NpH5C7BrClO2 (No. 148); ML-r²SCAN+rVV10; valence-band density-of-states effective mass 26.5 mₑ